Estimates from a network trained on simulations (not simulated directly)

At the ML-HSE06 + spin-orbit coupling level, the junction between Si1−xGex (x = 0.28125) and Si0.46875Ge0.40625Sn0.125 on a (001) GaAs substrate (remark: this method failed a lab check) shows a conduction-band edge of Si0.46875Ge0.40625Sn0.125 above that of Si0.71875Ge0.28125 of 0.36 eV.
At the ML-HSE06 + spin-orbit coupling level, the junction between InAs1−xPx (x = 0.8125) and InxAl1−xSb (x = 0.5625) on a (001) In0.3125Ga0.6875Sb substrate (remark: this method failed a lab check) shows a conduction-band edge of In0.5625Al0.4375Sb above that of InAs0.1875P0.8125 of 0.92 eV.
According to ML-HSE06 + spin-orbit coupling, Ge0.9375Sn0.0625/GaAs on GaAs(001) (remark: this method failed a lab check) has a conduction-band edge of GaAs above that of Ge0.9375Sn0.0625 of 0.07 eV.
According to ML-HSE06 + spin-orbit coupling, the junction between InxGa1−xAs (x = 0.3125) and In0.25Ga0.75As0.375P0.625 on a (001) In0.125Ga0.875As substrate (remark: this method failed a lab check) has a conduction-band edge of In0.25Ga0.75As0.375P0.625 above that of In0.3125Ga0.6875As of 0.40 eV.
According to ML-HSE06 + spin-orbit coupling, Cd0.3125Mg0.6875S0.9375Se0.0625/Al0.3125Ga0.6875As0.75Sb0.25 on Ge(110) (remark: this method failed a lab check) has a conduction-band edge of Al0.3125Ga0.6875As0.75Sb0.25 above that of Cd0.3125Mg0.6875S0.9375Se0.0625 of 0.19 eV.
At the ML-HSE06 + spin-orbit coupling level, In0.5625Al0.4375P/ZnS0.4375Se0.5625 on InP(001) (remark: this method failed a lab check) shows a conduction-band edge of ZnS0.4375Se0.5625 above that of In0.5625Al0.4375P of -0.14 eV.
According to ML-HSE06 + spin-orbit coupling, Al0.6875Ga0.3125As0.5Sb0.5/Hg0.5625Cd0.4375S on GaAs0.1875Sb0.8125(001) (remark: this method failed a lab check) has a conduction-band edge of Hg0.5625Cd0.4375S above that of Al0.6875Ga0.3125As0.5Sb0.5 of -1.34 eV.
At the ML-HSE06 + spin-orbit coupling level, the junction between GaAs1−xSbx (x = 0.5) and indium arsenide on a (110) Al0.25Ga0.75Sb substrate (remark: this method failed a lab check) shows a conduction-band edge of InAs above that of GaAs0.5Sb0.5 of -0.29 eV.
According to ML-HSE06 + spin-orbit coupling, the junction between indium phosphide and In0.5Ga0.5As0.4375Sb0.5625 on a (001) In0.875Ga0.125As substrate (remark: this method failed a lab check) has a conduction-band edge of In0.5Ga0.5As0.4375Sb0.5625 above that of InP of -0.01 eV.
At the ML-HSE06 + spin-orbit coupling level, the junction between InxGa1−xAs (x = 0.3125) and In0.9375Ga0.0625As0.5625P0.4375 on a (001) InP substrate (remark: this method failed a lab check) shows a conduction-band edge of In0.9375Ga0.0625As0.5625P0.4375 above that of In0.3125Ga0.6875As of 0.01 eV.
According to ML-HSE06 + spin-orbit coupling, the junction between aluminum antimonide and InxAl1−xSb (x = 0.375) on a (001) InAs substrate (remark: this method failed a lab check) has a conduction-band edge of In0.375Al0.625Sb above that of AlSb of 0.00 eV.
According to ML-HSE06 + spin-orbit coupling, the junction between In0.1875Al0.625Ga0.1875As and AlxGa1−xAs (x = 0.4375) on a (001) GaAs substrate (remark: this method failed a lab check) has a conduction-band edge of Al0.4375Ga0.5625As above that of In0.1875Al0.625Ga0.1875As of 0.11 eV.
According to ML-HSE06 + spin-orbit coupling, the junction between In0.1875Al0.75Ga0.0625Sb and indium arsenide on a (001) InAs substrate (remark: this method failed a lab check) has a conduction-band edge of InAs above that of In0.1875Al0.75Ga0.0625Sb of -1.36 eV.
According to ML-HSE06 + spin-orbit coupling, the junction between InxAl1−xP (x = 0.75) and InxAl1−xAs (x = 0.125) on a (001) GaAs substrate (remark: this method failed a lab check) has a conduction-band edge of In0.125Al0.875As above that of In0.75Al0.25P of -0.02 eV.
At the ML-HSE06 + spin-orbit coupling level, the junction between gallium antimonide and In0.1875Al0.8125As0.1875Sb0.8125 on a (001) GaSb substrate (remark: this method failed a lab check) shows a conduction-band edge of In0.1875Al0.8125As0.1875Sb0.8125 above that of GaSb of 0.43 eV.
At the ML-HSE06 + spin-orbit coupling level, the junction between gallium arsenide and InxAl1−xP (x = 0.375) on a (001) InAs substrate (remark: this method failed a lab check) shows a conduction-band edge of In0.375Al0.625P above that of GaAs of 0.47 eV.
At the ML-HSE06 + spin-orbit coupling level, the junction between InxAl1−xSb (x = 0.5625) and In0.125Ga0.875As0.125Sb0.875 on a (001) GaSb substrate (remark: this method failed a lab check) shows a conduction-band edge of In0.125Ga0.875As0.125Sb0.875 above that of In0.5625Al0.4375Sb of -0.54 eV.
At the ML-HSE06 + spin-orbit coupling level, the junction between In0.25Al0.4375Ga0.3125N and In0.375Al0.5625Ga0.0625N on a (0001) GaN substrate (remark: this method failed a lab check) shows a conduction-band edge of In0.375Al0.5625Ga0.0625N above that of In0.25Al0.4375Ga0.3125N of -0.23 eV.
At the ML-HSE06 + spin-orbit coupling level, the junction between Zn0.6875Mg0.3125S0.4375Se0.5625 and Al0.25Ga0.75As0.625P0.375 on a (001) GaAs substrate (remark: this method failed a lab check) shows a conduction-band edge of Al0.25Ga0.75As0.625P0.375 above that of Zn0.6875Mg0.3125S0.4375Se0.5625 of 0.17 eV.
At the ML-HSE06 + spin-orbit coupling level, In0.5625Ga0.4375As/Al0.5625Ga0.4375As0.25Sb0.75 on GaAs(001) (remark: this method failed a lab check) shows a conduction-band edge of Al0.5625Ga0.4375As0.25Sb0.75 above that of In0.5625Ga0.4375As of 0.55 eV.
At the ML-HSE06 + spin-orbit coupling level, MgS0.625Te0.375/GaAs on InP(001) (remark: this method failed a lab check) shows a conduction-band edge of GaAs above that of MgS0.625Te0.375 of -0.94 eV.
At the ML-HSE06 + spin-orbit coupling level, GaP/ZnSe on GaAs(001) (remark: this method failed a lab check) shows a conduction-band edge of ZnSe above that of GaP of 0.06 eV.
According to ML-HSE06 + spin-orbit coupling, the junction between In0.25Al0.1875Ga0.5625Sb and InAs1−xPx (x = 0.9375) on a (001) GaAs substrate (remark: this method failed a lab check) has a conduction-band edge of InAs0.0625P0.9375 above that of In0.25Al0.1875Ga0.5625Sb of -0.19 eV.
According to ML-HSE06 + spin-orbit coupling, the junction between InxAl1−xP (x = 0.875) and Zn0.875Cd0.125S0.5Te0.5 on a (001) In0.25Al0.75As substrate (remark: this method failed a lab check) has a conduction-band edge of Zn0.875Cd0.125S0.5Te0.5 above that of In0.875Al0.125P of 0.39 eV.
According to ML-HSE06 + spin-orbit coupling, the junction between Ge1−xSnx (x = 0.125) and Si1−xGex (x = 0.4375) on a (001) Si0.25Ge0.75 substrate (remark: this method failed a lab check) has a conduction-band edge of Si0.5625Ge0.4375 above that of Ge0.875Sn0.125 of -0.26 eV.
At the ML-HSE06 + spin-orbit coupling level, the junction between Al0.25Ga0.75As0.375P0.625 and ZnxCd1−xS (x = 0.375) on a (110) GaAs substrate (remark: this method failed a lab check) shows a conduction-band edge of Zn0.375Cd0.625S above that of Al0.25Ga0.75As0.375P0.625 of -0.66 eV.
According to ML-HSE06 + spin-orbit coupling, the junction between AlxGa1−xAs (x = 0.9375) and AlAs1−xSbx (x = 0.75) on a (001) In0.25Ga0.75P substrate (remark: this method failed a lab check) has a conduction-band edge of AlAs0.25Sb0.75 above that of Al0.9375Ga0.0625As of -0.22 eV.
According to ML-HSE06 + spin-orbit coupling, the junction between AlxGa1−xN (x = 0.375) and InxGa1−xN (x = 0.375) on a (0001) GaN substrate (remark: this method failed a lab check) has a conduction-band edge of In0.375Ga0.625N above that of Al0.375Ga0.625N of -1.37 eV.
According to ML-HSE06 + spin-orbit coupling, the junction between ZnxCd1−xSe (x = 0.375) and ZnxMg1−xSe (x = 0.5) on a (001) GaSb substrate (remark: this method failed a lab check) has a conduction-band edge of Zn0.5Mg0.5Se above that of Zn0.375Cd0.625Se of 0.70 eV.
According to ML-HSE06 + spin-orbit coupling, the junction between GaAs1−xSbx (x = 0.5625) and AlAs1−xPx (x = 0.75) on a (001) In0.4375Ga0.5625As substrate (remark: this method failed a lab check) has a conduction-band edge of AlAs0.25P0.75 above that of GaAs0.4375Sb0.5625 of -0.28 eV.
According to ML-HSE06 + spin-orbit coupling, the junction between Si0.0625Ge0.84375Sn0.09375 and Si1−xGex (x = 0.9375) on a (110) InP substrate (remark: this method failed a lab check) has a conduction-band edge of Si0.0625Ge0.9375 above that of Si0.0625Ge0.84375Sn0.09375 of -0.04 eV.
According to ML-HSE06 + spin-orbit coupling, the junction between MgS1−xSex (x = 0.6875) and InAs1−xPx (x = 0.5625) on a (110) InP substrate (remark: this method failed a lab check) has a conduction-band edge of InAs0.4375P0.5625 above that of MgS0.3125Se0.6875 of -0.91 eV.